Machine-learning estimates, not calculations

monoclinic ZrO2 in P21/c, Cl replacing an O atom paired with S at an O site by ML-predicted HSE06 (remark: shallow levels aren't counted) → transition level above valence band (+3/+1) 1.91 eV